Surrogate-model predictions (not first-principles results)

We ran ML-r²SCAN+rVV10 shifted to the HSE06 gap on Rb2Mg3SnAs4 [C222] and found that its threshold energy for direct absorption of 10 per micrometer is 2.4 eV.
When Li2CeI8 [C2/m] is calculated with ML-r²SCAN+rVV10 shifted to the HSE06 gap, the threshold energy for direct absorption of 10 per micrometer is 2.1 eV.
When In2F3 [C2/c] is calculated with ML-r²SCAN shifted to the HSE06 gap, the threshold energy for direct absorption of 10 per micrometer is 2.7 eV.
When Gd2Sc4IBrO8 [P4/mmm] is calculated with ML-r²SCAN shifted to the HSE06 gap, the threshold energy for direct absorption of 10 per micrometer is 5.1 eV.
When Na3F8 [P21/c] is calculated with ML-r²SCAN shifted to the HSE06 gap, the threshold energy for direct absorption of 10 per micrometer is 3.9 eV.
When Ca2NI [R-3m] is calculated with ML-r²SCAN shifted to the HSE06 gap, the threshold energy for direct absorption of 10 per micrometer is 3.7 eV.
When Sr4PbCl10 [I4/m] is calculated with ML-r²SCAN shifted to the HSE06 gap+SOC, the threshold energy for direct absorption of 10 per micrometer is 5.1 eV.
We ran ML-r²SCAN shifted to the HSE06 gap on CaGaAsO [P63mc] and found that its threshold energy for direct absorption of 10 per micrometer is 3.1 eV.
We ran ML-r²SCAN shifted to the HSE06 gap+SOC on Li5KI6 [C2/m] and found that its threshold energy for direct absorption of 10 per micrometer is 5.6 eV.
When Ca2Al6O11 [Pnnm] is calculated with ML-r²SCAN shifted to the HSE06 gap, the threshold energy for direct absorption of 10 per micrometer is 7.6 eV.
When Sc2GeSe4 [C2/m] is calculated with ML-r²SCAN+rVV10 shifted to the HSE06 gap, the threshold energy for direct absorption of 10 per micrometer is 2.1 eV.
We ran ML-r²SCAN+rVV10 shifted to the HSE06 gap on C12H15ClN2O2Se [P-1] and found that its threshold energy for direct absorption of 10 per micrometer is 3.8 eV.